Rough figures, taken from calculations and perturbed at random.

In the approximate r2SCAN+rVV10 with HSE06 band edges description of F-43m NbFeSb(110) on P21/c La2SiO5(010), the valence band discontinuity ΔE_v (positive if higher in NbFeSb) is about 3.7 eV.
With the approximate r2SCAN+rVV10 with HSE06 band edges functional, the valence band discontinuity ΔE_v (positive if higher in SrCO₃) for the orthorhombic SrCO₃ (100)/orthorhombic CdP₂ (100) interface works out to -3.05 eV.
Note on P63mc ZnS(10-10) [4H polytype] on C2/m AlNbO4(001): valence band discontinuity ΔE_v (positive if higher in ZnS) with approximate r2SCAN+rVV10 with HSE06 band edges is about 2.06 eV.
For the trigonal PtS₂ (0001)/hexagonal GaN (101̄0) interface, the valence band discontinuity ΔE_v (positive if higher in PtS₂) at the approximate r2SCAN+rVV10 with HSE06 band edges level of theory is about 1.4 eV.
In the approximate r2SCAN+rVV10 with HSE06 band edges description of the tetragonal CaMoO₄ (101)/rhombohedral TiNb₃O₆ (112̄0) interface, the valence band discontinuity ΔE_v (positive if higher in CaMoO₄) is about -2.24 eV.
System: the rhombohedral CdCN₂ (011̄2)/tetragonal SnO (001) interface; functional: approximate r2SCAN+rVV10 with HSE06 band edges; valence band discontinuity ΔE_v (positive if higher in CdCN₂): about -0.78 eV.
For the tetragonal PbTiO₃ (100)/cubic ZnAl₂O₄ (100) interface, the valence band discontinuity ΔE_v (positive if higher in PbTiO₃) at the approximate r2SCAN+rVV10 with HSE06 band edges level of theory is about 1.8 eV.
The value we adopt for the approximate r2SCAN+rVV10 with HSE06 band edges valence band discontinuity ΔE_v (positive if higher in Se) of the trigonal Se (101̄0)/trigonal La₂O₂S (011̄1) interface is 0.67 eV.
The valence band discontinuity ΔE_v (positive if higher in ZnAl₂S₄) obtained with approximate r2SCAN+rVV10 with HSE06 band edges for Fd-3m ZnAl2S4(100) on I23 Bi12GeO20(100) is 1.02 eV.
System: the hexagonal InN (112̄0)/hexagonal WS₂ (0001) interface; functional: approximate r2SCAN+rVV10 with HSE06 band edges; valence band discontinuity ΔE_v (positive if higher in InN): about -0.32 eV.
Approximate r2SCAN+rVV10 with HSE06 band edges | Pm-3m KMgH3(100) on Immm K2PtS2(011) | valence band discontinuity ΔE_v (positive if higher in KMgH₃) | about -1.27 eV
With exchange and correlation described by approximate r2SCAN+rVV10 with HSE06 band edges, the valence band discontinuity ΔE_v (positive if higher in Sr₂Si) for the orthorhombic Sr₂Si (100)/cubic CdTe (110) interface is about 0.8 eV.
Estimated valence band discontinuity ΔE_v (positive if higher in BeS) for F-43m BeS(100) on Fm-3m SrS(100) (approximate r2SCAN+rVV10 with HSE06 band edges): 0.9 eV.
Based on approximate r2SCAN+rVV10 with HSE06 band edges, the valence band discontinuity ΔE_v (positive if higher in BaTiO₃) for the orthorhombic perovskite BaTiO₃ (010)/rhombohedral Bi₂Te₃ (0001) interface is estimated at about -2.44 eV.
Property: valence band discontinuity ΔE_v (positive if higher in AlInP₂); system: P-4m2 AlInP2(100) [zincblende (110)] on Fm-3m Xe(100); approximate r2SCAN+rVV10 with HSE06 band edges value: about 2.8 eV.
Note that the approximate r2SCAN+rVV10 with HSE06 band edges valence band discontinuity ΔE_v (positive if higher in CsPbBr₃) for Pm-3m CsPbBr3(100) on I4/mmm Cs2HgO2(001) is 2.1 eV.
The approximate r2SCAN+rVV10 with HSE06 band edges data give the valence band discontinuity ΔE_v (positive if higher in As₂Se₃) for the monoclinic As₂Se₃ (010)/ferroelectric orthorhombic HfO₂ (110) interface as 1.4 eV.
For the trigonal MgO₂H₂ (0001)/trigonal SnS₂ (0001) interface, we find the approximate r2SCAN+rVV10 with HSE06 band edges valence band discontinuity ΔE_v (positive if higher in MgO₂H₂) to be about 0.85 eV.
